Estimates for ideal, clean interfaces

According to surrogate r2SCAN+rVV10, Pm-3m ThTe(110) on P-3m1 Co2AlSi2(01-11) has a separation work of 2.52 J m-2.
At the surrogate r2SCAN+rVV10 level, I-4 Ni3P(101) on Pnma Ca2Ge(100) (remark: this method failed a lab check: work of separation) shows a separation work of 2.04 J m-2.
At the surrogate r2SCAN+rVV10 level, L12 ThRh3(110) on tetragonal VNi3(001) shows a separation work of 5.02 J m-2.
According to surrogate r2SCAN+rVV10, cubic Laves phase YRh2(110) on CrB-type TaB(010) has a separation work of 4.95 J m-2.
According to surrogate r2SCAN+rVV10, Cmcm VB(010) on Fm-3m CaS(100) (remark: this method failed a lab check: work of separation) has a separation work of 1.18 J m-2.
According to surrogate r2SCAN+rVV10, Immm Ti3B4(001) on Pm-3m ThRh3(100) has a separation work of 5.36 J m-2.
According to surrogate r2SCAN+rVV10, I-42d AgGaTe2(101) on F-43m YNiSb(110) has a separation work of 1.32 J m-2.
At the surrogate r2SCAN+rVV10 level, tetragonal Cr5B3(101) on cubic TiIr3(110) shows a separation work of 5.73 J m-2.
At the surrogate r2SCAN+rVV10 level, tetragonal TiGa3(001) on inverse perovskite K3AuO(110) (remark: this method failed a lab check: work of separation) shows a separation work of 0.45 J m-2.
According to surrogate r2SCAN+rVV10, rhombohedral Ge4As2Te7(0001) on trigonal La2O2Se(0001) has a separation work of 0.45 J m-2.
At the surrogate r2SCAN+rVV10 level, trigonal Sb2Te(0001) on tetragonal PbTiO3(100) (remark: this method failed a lab check: work of separation) shows a separation work of 0.43 J m-2.
According to surrogate r2SCAN+rVV10, orthorhombic ScGe(001) on hexagonal close-packed Lu(0001) has a separation work of 2.45 J m-2.
According to surrogate r2SCAN+rVV10, P63/mmc Nb2GaC(0001) on R-3 CaSnO3(01-12) (remark: this method failed a lab check: work of separation) has a separation work of 2.85 J m-2.
According to surrogate r2SCAN+rVV10, P-4m2 CdZnTe2(100) [zincblende (110)] on R-3c LaAlO3(10-14) has a separation work of 0.63 J m-2.
According to surrogate r2SCAN+rVV10, cubic ScPt3(111) on cubic V3Si(111) has a separation work of 4.23 J m-2.
At the surrogate r2SCAN+rVV10 level, P-3m1 Ni2In3(0001) on I4/mmm Pa(101) shows a separation work of 3.06 J m-2.